These calculated values have been blurred a little, so none is exact

According to approximate HSE06, a pair made of antisite As on the Ga sublattice and a Cu-on-Ga substitution (As_Ga–Cu_Ga) in cubic gallium arsenide has a binding energy (positive if they attract) (As_Ga(+2) + Cu_Ga(-1) → As_Ga–Cu_Ga(+1)) of 0.77 eV. At the approximate HSE06 level, a pair made of a F-on-O substitution and a H interstitial defect (F_O–H_i) in IGZO (InGaZnO4) (P2/m) (alloy with ordered site occupancy) shows a binding energy (positive if they attract) (Fermi level at the valence band's top) of -0.39 eV. At the approximate HSE06 level, Si on Al's site next to Ti on Al's site in alpha-Al2O3 (R-3c) (remark: some electrons of Si_Al(-2) may be the host's own) shows a binding energy (positive if they attract) (Si_Al(-2) + Ti_Al(-1) → Si_Al–Ti_Al(-3)) of 0.24 eV. According to approximate HSE06, a pair made of a C-on-N substitution and a Ge-on-Al substitution (C_N–Ge_Al) in wurtzite aluminum nitride has a binding energy (positive if they attract) (C_N(-1) + Ge_Al(+1) → C_N–Ge_Al(0)) of 1.18 eV. According to approximate HSE06, Al on Zr's site next to Si on Hf's site in HfZrO4 (Pc) (an ordered alloy) has a binding energy (positive if they attract) (Al_Zr(-1) + Si_Hf(0) → Al_Zr–Si_Hf(-1)) of 0.57 eV. According to approximate HSE06, a pair made of a N-on-C substitution and a N interstitial defect (N_C–N_i) in 4H-silicon carbide (remark: N_i can rearrange into a lower defect) has a binding energy (positive if they attract) (N_C(+1) + N_i(+1) → N_C–N_i(+2)) of -0.17 eV. At the approximate HSE06 level, Te on Si's site next to interstitial F in diamond cubic Si (Fd-3m) shows a binding energy (positive if they attract) (between neutral defects) of 1.65 eV. According to approximate HSE06, a pair made of a N-on-O substitution and a N-on-O substitution (N_O–N_O) in hexagonal lanthanum oxide (P-3m1) (remark: a level of N_O–N_O may be missing) has a binding energy (positive if they attract) (Fermi level at mid-gap) of 1.05 eV. At the approximate HSE06 level, a pair made of a S-on-O substitution and an O interstitial (S_O–O_i) in monoclinic hafnium oxide (remark: S_O–O_i(+4) has rearranged away from the named sites) shows a binding energy (positive if they attract) (S_O(+4) + O_i(0) → S_O–O_i(+4)) of 3.54 eV. According to approximate HSE06, Ca on Ga's site next to Mg on Ga's site in wurtzite GaN (P63mc) has a binding energy (positive if they attract) (Ca_Ga(-1) + Mg_Ga(-1) → Ca_Ga–Mg_Ga(-2)) of -0.57 eV. At the approximate HSE06 level, a pair made of a F-on-O substitution and a Ta-on-Sn substitution (F_O–Ta_Sn) in rutile tin dioxide shows a binding energy (positive if they attract) (Fermi level at the valence band's top) of -0.07 eV. At the approximate HSE06 level, a pair made of an Al-on-Ga substitution and a S-on-O substitution (Al_Ga–S_O) in monoclinic gallium oxide (remark: the host may rearrange around Al_Ga–S_O(+4); S_O(+4) may not be converged; the host may rearrange around S_O(+4)) shows a binding energy (positive if they attract) (Al_Ga(0) + S_O(+4) → Al_Ga–S_O(+4)) of -0.21 eV. At the approximate HSE06 level, a pair made of a Zr-on-Sc substitution and a vacancy on the O sublattice (Zr_Sc–V_O) in cubic scandium oxide shows a binding energy (positive if they attract) (Zr_Sc(+1) + v_O(+1) → Zr_Sc–v_O(+2)) of 0 eV. At the approximate HSE06 level, a pair made of a Si-on-Zr substitution and a vacancy on the Zr sublattice (Si_Zr–V_Zr) in monoclinic zirconia (remark: the host may rearrange around Si_Zr–v_Zr(0); the host may rearrange around v_Zr(0); v_Zr can rearrange into a lower defect) shows a binding energy (positive if they attract) (Si_Zr(0) + v_Zr(0) → Si_Zr–v_Zr(0)) of 0.81 eV. According to approximate HSE06, Al on Si's site next to interstitial H in Si2N2O (Cmc21) has a binding energy (positive if they attract) (Fermi level at the conduction band's bottom) of -0.63 eV. According to approximate HSE06, a pair made of a lattice vacancy and a F interstitial defect (V_Ge–F_i) in diamond-cubic germanium has a binding energy (positive if they attract) (v_Ge(-2) + F_i(-1) → v_Ge–F_i(-3)) of 0.28 eV. According to approximate HSE06, a pair made of a F-on-O substitution and a H interstitial defect (F_O–H_i) in cubic yttrium oxide (Ia-3) has a binding energy (positive if they attract) (F_O(+1) + H_i(+1) → F_O–H_i(+2)) of 0.11 eV. According to approximate HSE06, Ga on In's site next to interstitial F in bixbyite In2O3 (Ia-3) (remark: Ga_In–F_i(+1) can rearrange into a lower defect; Ga_In–F_i(+1) is lower with its parts further apart; Ga_In–F_i can rearrange into a lower defect; F_i(+1) can rearrange into a lower defect; F_i can rearrange into a lower defect) has a binding energy (positive if they attract) (Ga_In(0) + F_i(+1) → Ga_In–F_i(+1)) of 0.71 eV. At the approximate HSE06 level, a pair made of an In-on-Sn substitution and a K-on-Sn substitution (In_Sn–K_Sn) in α-tin monoxide (P4/nmm) shows a binding energy (positive if they attract) (Fermi level at the conduction band's bottom) of -0.13 eV. According to approximate HSE06, Cl on Se's site next to a vacancy of Se in 2H-WSe2 (P63/mmc) has a binding energy (positive if they attract) (Cl_Se(+1) + v_Se(0) → Cl_Se–v_Se(+1)) of 0.38 eV. According to approximate HSE06, a pair made of substitutional Al and substitutional S (Al_C–S_C) in cubic diamond (carbon) has a binding energy (positive if they attract) (Al_C(-1) + S_C(+2) → Al_C–S_C(+1)) of 1.98 eV. At the approximate HSE06 level, a pair made of a Mg-on-Si substitution and a vacancy on the O sublattice (Mg_Si–V_O) in low quartz (silica) (remark: the host may rearrange around Mg_Si(0)) shows a binding energy (positive if they attract) (between neutral defects) of 5.76 eV. At the approximate HSE06 level, a pair made of a Mg-on-Al substitution and a Sr-on-La substitution (Mg_Al–Sr_La) in rhombohedral lanthanum aluminate (R-3c) (remark: the host may rearrange around Mg_Al–Sr_La(+1)) shows a binding energy (positive if they attract) (Mg_Al(+1) + Sr_La(0) → Mg_Al–Sr_La(+1)) of 0.69 eV. According to approximate HSE06, a pair made of a C-on-As substitution and a vacancy on the Al sublattice (C_As–V_Al) in cubic aluminum arsenide (remark: C_As–v_Al can rearrange into a lower defect; v_Al can rearrange into a lower defect) has a binding energy (positive if they attract) (C_As(-1) + v_Al(-2) → C_As–v_Al(-3)) of -1.07 eV. At the approximate HSE06 level, a pair made of a C-on-B substitution and an O-on-N substitution (C_B–O_N) in h-boron nitride shows a binding energy (positive if they attract) (C_B(0) + O_N(0) → C_B–O_N(0)) of 1.66 eV. According to approximate HSE06, a pair made of a N-on-O substitution and a N-on-O substitution (N_O–N_O) in cuprite (cuprous oxide) has a binding energy (positive if they attract) (N_O(0) + N_O(0) → N_O–N_O(0)) of -0.02 eV. At the approximate HSE06 level, a pair made of a Mg-on-In substitution and a Se-on-P substitution (Mg_In–Se_P) in cubic indium phosphide (F-43m) shows a binding energy (positive if they attract) (Mg_In(-1) + Se_P(+1) → Mg_In–Se_P(0)) of 0.69 eV. At the approximate HSE06 level, C on N's site next to Mg on Si's site in β-Si3N4 (P63/m) (remark: C_N–Mg_Si can rearrange into a lower defect) shows a binding energy (positive if they attract) (Fermi level at the conduction band's bottom) of -2.16 eV. According to approximate HSE06, a pair made of a B-on-Si substitution and a F interstitial defect (B_Si–F_i) in zincblende SiGe (alloy with ordered site occupancy) (remark: B_Si–F_i(0) can rearrange into a lower defect; B_Si–F_i can rearrange into a lower defect; B_Si(-1) can rearrange into a lower defect; F_i(+1) can rearrange into a lower defect; F_i can rearrange into a lower defect) has a binding energy (positive if they attract) (B_Si(-1) + F_i(+1) → B_Si–F_i(0)) of 0.49 eV.